Estimated by a model fitted to DFT

Calculations on fcc Pt(111) deposited on tetragonal Cu$_{2}$CdSiTe$_{4}$(110) with ML-r2SCAN+rVV10 (remark: this method failed a lab check: work of separation) yield an ideal work of separation of 1.82 J m-2. Calculations on B2 TbMg(111) deposited on monoclinic SrAl$_{4}$O$_{7}$(100) with ML-r2SCAN+rVV10 (remark: this method failed a lab check: work of separation) yield an ideal work of separation of 1.8 J m-2. Calculations on Cmce KO(110) on Pnma BaCu2Se2(001) with ML-r2SCAN+rVV10 yield an ideal work of separation of 0.88 J m-2. With ML-r2SCAN+rVV10, we obtain for I4/mcm TiSb2(101) on Pm-3m TiIr3(110) an ideal work of separation of 3.64 J m-2.